Estimates, from a fitted model

# ML-estimated Debye temperature [K]; ML-estimated mean atomic volume [Å³ per atom]
Ca0.71Sr0.29Pd3P 235 17.02
Al1 Au1 Li2 285 14.80
YInNi2 288 17.39
Cu3 Tl2 188 17.30
Cu3 Y1 266 16.34
B2 C1 Fe1 856 7.52
Bi12 Ce1 Sr4 137 32.4
Ni0.3Pt0.7 291 13.93